# Learned estimates of DFT results for possibly hypothetical materials

At the ML-HSE06 level, Cd₄Si₄As₄P₃N (I4̄3m) shows an estimated band gap in the presence of spin-orbit coupling of 1.54 eV.
According to ML-r²SCAN, Ga₄Au₂Pt₃ (P1̄) has an estimated band gap in the presence of spin-orbit coupling of 0.00 eV.
At the ML-HSE06 level, Ba₆RhAl₂I₃ (C2/m) shows an estimated band gap in the presence of spin-orbit coupling of 0.04 eV.
At the ML-HSE06 level, Ra₂OF₂ (P3̄m1) shows an estimated band gap in the presence of spin-orbit coupling of 4.03 eV.